{"compound": "ZnNiGe2O6", "space_group": "C2/c", "method": "ML-r2SCAN+U", "predicted gap slope with log volume [eV]": 0.18}